| Compound | Symmetry | Case | Theory | VBM depth below vacuum [eV] |
|---|---|---|---|---|
| InNiLa$_{3}$S$_{7}$(11$\bar{2}$0) surface | P6$_{3}$ | from the bulk band edges | ML-HSE06 | 4.92 |
| silver indium disulfide (AgInS$_{2}$) | R$\bar{3}$m | (10$\bar{1}$4) face, from the bulk band edges | ML-HSE06 | 5.58 |